According to ML-r²SCAN+rVV10, Ir2Pt3P10 (R3m) has a phonon free energy at 100 K of 52 meV/atom.

At the ML-r²SCAN+rVV10 level, magnesium scandium sulfide (Cmc21) shows a phonon free energy at 100 K of 41 meV/atom.

According to ML-r²SCAN, Mn2Co6Si7Ge (F222) has a phonon free energy at 100 K of 50 meV/atom.

According to ML-r²SCAN+U, Cs2LaNp3O12 (P-1) has a phonon free energy at 100 K of 48 meV/atom.

At the ML-r²SCAN level, ordered Dy2Se0.5S2.5 (C2/m) shows a phonon free energy at 100 K of 27 meV/atom.

According to ML-r²SCAN, SrGa2SiO3N2 (P212121) has a phonon free energy at 100 K of 77 meV/atom.

According to ML-r²SCAN+rVV10, RaAu2SiS4 (I222) has a phonon free energy at 100 K of 30 meV/atom.

According to ML-r²SCAN, K5ThF9 (P4/mmm) has a phonon free energy at 100 K of 31 meV/atom.